Machine-learning estimates, not calculations

compound, symmetry, system, method, remark, result
quartz-type GeO2, -, Na at an interstitial site in the first coordination shell of Se occupying one O site, ML-predicted HSE06, -, complex binding energy for total charge -1 0.85 eV
zinc-blende SiGe, F-43m, "C_Si-N_i complex, an ordered alloy", estimated HSE06, shallow levels aren't counted, energy of the +1/0 transition above the valence band top 0.19 eV
3C-SiC, -, "Nb_Si-V_Si pair, q = +4", ML-r2SCAN, -, migration barrier 4.59 eV
θ-Al2O3, -, C occupying one O site adjacent to Nb occupying one Al site, ML-estimated HSE06, shallow levels aren't counted, ε(+2/+1) − E_V 2 eV
monoclinic HfO2, -, complex of a Li interstitial and a Mn interstitial, ML-estimated HSE06, shallow levels aren't counted, "+5/+4 level, VBM-referenced 1.27 eV"
diamond cubic Si, Fd-3m, Mo_Si substitution next to a Ni_i interstitial, ML-predicted HSE06, -, complex binding energy with E_F at mid-gap 0.12 eV
diamond (C), -, interstitial Cr in the first coordination shell of the Fe interstitial, ML-estimated HSE06, -, binding energy (positive if they attract) (between neutral defects) 2.81 eV
2H-WS2, -, Ti_W substitutional defect as a nearest neighbour of the Be-on-W substitution, ML-predicted HSE06, -, charge-conserving binding energy for Be_W(-2) + Ti_W(-1) → Be_W–Ti_W(-3) -0.61 eV
wurtzite ZnO, -, "copper replacing a zinc atom paired with an extra, interstitial chromium atom", ML-estimated HSE06, shallow levels aren't counted, transition level for +2/+1 relative to the VBM 1.15 eV
wurtzite GaN, P63mc, N_Ga-Cu_i pair, ML-estimated HSE06, shallow levels aren't counted, transition level above valence band (+3/+2) 0.06 eV
"Hf0.5Zr0.5O2 in hafnia's polar orthorhombic form, with Hf and Zr in alternate (001) planes", -, one In atom in place of a host Zr atom in the first coordination shell of La at a site normally held by Hf, surrogate HSE06, -, neutral complex dissociation energy 0.9 eV
alpha-Ge, -, C_Ge-N_i complex, ML-estimated HSE06, shallow levels aren't counted, +1/0 ionization level above the VBM 0.23 eV
hexagonal La2O3, -, nearest-neighbour pair of an interstitial F atom and one Sr atom in place of a host La atom, ML-predicted HSE06, -, binding energy of the 0 complex 0.84 eV
wurtzite AlN, -, In on the Al site paired with a N interstitial, ML-estimated HSE06, -, binding energy associated with In_Al(0) + N_i(-1) → In_Al–N_i(-1) -0.08 eV
SnO2, -, "interstitially diffusing Nb, q = +1, rutile", ML-predicted r2SCAN, -, migration barrier 1.3 eV
GaSb, -, "mobile interstitial N, q = -2, zinc-blende", ML-estimated r2SCAN, -, energy barrier for diffusion (excluding formation) 1.13 eV
LaAlO3, -, "+1 state of Au in interstitial configuration, rhombohedral", estimated r2SCAN, -, migration barrier 1.13 eV
bulk hexagonal BN, -, Ag on the B sublattice directly beside Be at a site normally held by B, ML-estimated HSE06, -, E_B (neutral) 1.71 eV
m-ZrO2, -, La substituting for Zr directly beside B substituting for Zr, estimated HSE06, shallow levels aren't counted, (+1/0) level measured from the valence band maximum 0.61 eV
Pt, Fm-3m, "interstitial hydrogen diffusion, fcc", surrogate r2SCAN, -, migration energy 0.67 eV
ZB gallium arsenide, -, complex of Cu at the Ga position and a vanadium interstitial defect, ML-predicted DFT-HSE06, shallow levels aren't counted, donor ionization energy (0/+1) 1.07 eV
anatase TiO2, I41/amd, interstitial Fe next to interstitial N, ML-HSE06, shallow levels aren't counted, thermodynamic +5/+4 level above the valence band 1.48 eV